Surrogate-model predictions

* diamond cubic Si (Fd-3m), Al on Si's site next to interstitial vanadium (V, which isn't a vacancy): ML-estimated HSE06 hybrid DFT binding energy Eb (energy released on pairing) for Fermi energy at mid-gap 1.03 eV
* bixbyite In2O3, Na on In's site next to Sb on In's site: ML-estimated HSE06 binding energy for E_F pinned at the host's own trapped hole's level 0.19 eV
* cuprite Cu2O, nearest-neighbor pair of an I_O substitution and a Cl_O substitution: ML-predicted HSE06 binding energy when E_F lies at mid-gap -0.17 eV
* crystalline InGaZnO4, with Ga and Zn ordered in rows, As at a Ga site paired with a Ge_Ga substitution: ML-predicted HSE06 binding energy (positive if they attract) (Fermi level at mid-gap) -0.67 eV